# Estimates from a network trained on simulations for possibly hypothetical materials

With ML-r²SCAN, we obtain for a Ti4CN3(151) slab [Cmmm] a surface formation energy of 1.62 J m⁻².
With ML-r²SCAN+rVV10, we obtain for CaY2Te4 [P4/ncc] a formation energy of -1.69 eV per atom.
With ML-RPBE, we obtain for a Sr2Nb5Mo2N6(111) slab [Amm2] an E_ad of H using RPBE of -0.96 eV.
Calculations on the (010) surface of CsLiHfS3 [Cmcm] (from the bulk band edges) with ML-HSE06 yield an ionization potential of 3.22 eV.
Calculations on La(001) on TaN-ended TaN(0001) (ε-TaN structure) with ML-r²SCAN+rVV10 (remark: this method failed a lab check) yield a separation work of 3.52 J m⁻².
With ML-r²SCAN with HSE06's shift, we obtain for amorphous gallium-germanium-tellurium (58 at.% Ga, 15 at.% Ge and 27 at.% Te) (remark: a learned potential made the glass; this method failed a lab check) an estimated optical band gap E_g from the Tauc plot of 0.65 eV.
With ML-HSE06, we obtain for oxygen at the nitrogen position (O_N) in BaZrN2 [P4/nmm] (remark: further charges may be stable) a charge-state transition level (0/+1) referenced to the VBM of 2.09 eV.
Calculations on LaAlNi2Ge2 [Pnma] with ML-r²SCAN yield a formation energy of -0.65 eV per atom.
With ML-r²SCAN, we obtain for Hf solute in Ag at 750 K a segregation free energy at grain boundaries (ΔF_seg) of -0.08 eV.
With ML-r²SCAN, we obtain for Zn2BiTe [R-3m] a resistivity ρ at 300 K of 31.7 μΩ-cm.
Calculations on a Sc2Mg2Rh(101) slab [I4/mmm] with ML-r²SCAN yield a WF of 3.33 eV.
With ML-r²SCAN+rVV10, we obtain for amorphous Si31.9B8.1Al2.6O12.6N44.8 (remark: a learned potential made the glass) a density (d) of 2.82 g/cm3.
Calculations on amorphous silicon-tellurium-selenium (21 at.% Si, 45 at.% Te and 34 at.% Se) with ML-HSE06 (remark: a learned potential made the glass) yield an estimated bandgap without tail states of 1.85 eV.
Calculations on amorphous gallium-carbon-oxygen (32 at.% Ga, 48 at.% C and 20 at.% O, density 2.305 g/cm³) with ML-r²SCAN+rVV10 (remark: a learned potential made the glass) yield an E of 164 GPa.
Calculations on the ZnTe/Hg0.125Zn0.875Se0.1875Te0.8125 interface, (001) orientation, at the in-plane lattice constant of MgS0.3125Te0.6875 with ML-HSE06 + spin-orbit coupling (remark: this method failed a lab check) yield a valence band lineup (ZnTe measured from Hg0.125Zn0.875Se0.1875Te0.8125) of 0.01 eV.
Calculations on the Bi–Te antisite pair in bismuth telluride (Bi2Te3) [Pnma] (charge: 0) with ML-r²SCAN+rVV10 yield a swap energy ΔE_swap for two nearby atoms of 1.13 eV.
Calculations on a SnTi2O6(110) slab [C2/c] (from the bulk band edges) with ML-r²SCAN yield an ionization potential of 7.79 eV.
With ML-HSE06, we obtain for a calcium-on-sulfur antisite defect (Ca_S) in CaCu4S3 [Cmcm] (remark: further charges may be stable) a charge-state transition level (0/+1) referenced to the VBM of 0.68 eV.
Calculations on Sr6Y2MgZn14Au12 [Immm] with ML-r²SCAN yield a plasma energy of 3.82 eV.
With ML-r²SCAN+rVV10, we obtain for amorphous (TiO₂)₀.₆₅₉(ZnO)₀.₂₄₂(Ga₂O₃)₀.₀₉₉ (remark: a learned potential made the glass) a density (d) of 4.43 g/cm3.
Calculations on tetragonal SnO2(101) grown on tetragonal Zr3GeO8(101) with ML-r²SCAN+rVV10 with HSE06 band edges yield a valence band lineup (SnO2 measured from Zr3GeO8) of 0.01 eV.
With ML-r²SCAN+rVV10, we obtain for a tetragonal Sn(100)/trigonal SnS2(0001) junction (remark: this method failed a lab check) an ideal work of separation (W_sep) of 0.41 J m⁻².
Calculations on amorphous SiO2/HfO2 with a mixed-oxide dipole layer (75% P, 25% Pb) with ML-r²SCAN (remark: a learned potential made the glass; this method failed a lab check; the HfO2 is largely crystalline) yield a threshold voltage shift of -0.700 V.
Calculations on a stack of two LiW2O2Br6 monolayers with ML-r²SCAN+rVV10 (remark: this method failed a lab check) yield a work of adhesion (W_ad) of 0.243 J m⁻².